Estimates from a network trained on simulations for possibly hypothetical materials (not first-principles results)

## Sc8CO4N3 (space group P-6m2)
ML-r2SCAN results
bulk resistivity at room temperature: 18.5 uOhm cm

## Y3Ho2As4P6S3 (space group P-6m2)
ML-r2SCAN results
bulk resistivity at room temperature: 32.6 uOhm cm

## SrCdGa (space group C2/m)
ML-PBEsol + spin-orbit coupling results
bulk resistivity at room temperature: 39.0 uOhm cm

## LaFeN (space group P4/nmm)
ML-r2SCAN results
bulk resistivity at room temperature: 53 uOhm cm

## YAu2Al3 (space group P6/mmm)
ML-r2SCAN results
bulk resistivity at room temperature: 15.4 uOhm cm

## Pt5AlGe (space group P4/mmm)
ML-PBEsol + spin-orbit coupling results
bulk resistivity at room temperature: 22.9 uOhm cm

## Cu3Ni2Ga (space group Fd-3m)
ML-r2SCAN results
bulk resistivity at room temperature: 7.5 uOhm cm

## Ni3AgC (space group Pm-3m)
ML-r2SCAN results
bulk resistivity at room temperature: 31.8 uOhm cm